Estimates, from a fitted model

# ML-estimated characteristic Debye temperature [K]; ML-estimated bulk modulus K [GPa]; ML-estimated enthalpy of formation [eV/atom]; ML-estimated thermal conductivity [W/mK]
Zr5Si0.2Ru2.8: 291, 160, -0.54, 8.7
Rh15Ga2S15: 333, 150, -0.51, 4.47
Ir2LaSb2: 225, 130, -0.76, 10.1
Cu4AlY (F-43m, No. 216): 350, 110, -0.33, 30.9
Sr4Sb5O15: 487, 150, -2.31, 2.74
Mg2Dy2SrSeO9: 494, 140, -2.91, 2.08
Ba0.9S0.1Rh2: 189, 110, -0.32, 9.1
Pb0.79Bi1.21Pd: 146, 63, -0.24, 14.3
FeSb: 315, 80, -0.08, 5.6
Nb0.62W0.38: 303, 220, -0.05, 83
CeRhIn4.91Sn0.09 (P4/mmm, No. 123): 233, 80, -0.52, 32.7
PdSnMn: 227, 80, -0.41, 17.1
FeGeP3O11: 523, 62, -2.24, 3.93
VAlHf: 319, 130, -0.31, 12.4
Zr3.03Sn0.97: 229, 100, -0.48, 10.3
Ge7Ru3: 384, 160, -0.25, 4.28
Co3Si2Ir: 408, 240, -0.48, 10.0
Rb3GeTe3: 135, 14, -0.95, 0.61
LiPtAl0.9Si0.1: 286, 120, -0.82, 25.0
AlIn2As3: 277, 65, -0.39, 6.3
Si3Mo2I3: 230, 46, -0.34, 3.28
IrZrP: 377, 220, -1.28, 7.1
Pd5Nb: 326, 200, -0.31, 27.4
Pb0.9Si0.1Te: 167, 40, -0.33, 1.41
Ho2Se3: 228, 60, -2.10, 1.98
AgH14C16S2: 249, 12, 0.10, 2.66
Mo3In7: 273, 100, 0.02, 5.2
K0.95Ni1.8042Pt0.0558Se2: 200, 37, -0.63, 2.45
Tl2Si3: 207, 53, 0.14, 9.4
AlCeSi3: 361, 90, -0.47, 16.0
NiBa2O3: 298, 80, -2.35, 1.88
Sr2CuTe0.92W0.08O6: 391, 130, -2.19, 2.69